According to ML-r2SCAN+rVV10, Cs6In2Cl9F3 (Imm2) has a CBM effective mass of 0.67 m_e.